Estimates for ideal, clean interfaces

ML-r²SCAN+rVV10 gives Ti₂GaC (0001) with a praseodymium hexaboride (111) overlayer an ideal work of separation (W_sep) of 3.9 J/m2. ML-r²SCAN+rVV10 predicts that barium germanate (001) with a thulium (10-10) overlayer (remark: this method failed a lab check: work of separation) has an ideal work of separation (W_sep) of 1.6 J/m2. ML-r²SCAN+rVV10 predicts that TmAu (100) with a palladium monogermanide (101) overlayer has an ideal work of separation (W_sep) of 3.2 J/m2. ML-r²SCAN+rVV10 gives a thallium (0001)/Sn-terminated orthorhombic perovskite-type strontium stannate (010) stack (remark: this method failed a lab check: a work of adhesion's change between two substrates) a separation work of 0.9 J/m2. ML-r²SCAN+rVV10 predicts that praseodymium oxytelluride (101) with a barium hydride (001) overlayer has an ideal work of separation (W_sep) of 1 J/m2. ML-r²SCAN+rVV10 predicts that TbHg (111) with an YbIn (111) overlayer has an ideal work of separation (W_sep) of 2.8 J/m2. ML-r²SCAN+rVV10 predicts that ferric oxide (0001) with a MgMoN₂ (0001) overlayer has an ideal work of separation (W_sep) of 3.4 J/m2. ML-r²SCAN+rVV10 predicts that NbIr₃ (110) with a MgAu (111) overlayer has an ideal work of separation (W_sep) of 3.8 J/m2. ML-r²SCAN+rVV10 gives cadmium silicon arsenide (110) with a magnesium silicon arsenide (110) overlayer an ideal work of separation (W_sep) of 1.5 J/m2. ML-r²SCAN+rVV10 predicts that pentatungsten trisilicide (110) with a PtCoO₂ (0001) overlayer has an ideal work of separation (W_sep) of 6.6 J/m2. ML-r²SCAN+rVV10 predicts that magnesium aluminate (100) with a lithium cobalt oxide (10-14) overlayer has an ideal work of separation (W_sep) of 2.1 J/m2. ML-r²SCAN+rVV10 predicts that P21/c SrBiO3(010) on Pm-3m BaSnO3(110) has an ideal work of separation (W_sep) of 2.5 J/m2. ML-r²SCAN+rVV10 gives Cmcm TiSi2(010) on R-3m B6P(10-11) (remark: this method failed a lab check: work of separation) an ideal work of separation (W_sep) of 3.2 J/m2. ML-r²SCAN+rVV10 gives RbLaSe₂ (11-20) with a calcium iodide (0001) overlayer an ideal work of separation (W_sep) of 0.2 J/m2. ML-r²SCAN+rVV10 predicts that bismuth (0001) with a zirconium tritelluride (10-1) overlayer has an ideal work of separation (W_sep) of 0.4 J/m2. ML-r²SCAN+rVV10 gives ScNiBi (110) with a silver aluminum telluride (110) overlayer an ideal work of separation (W_sep) of 1.5 J/m2.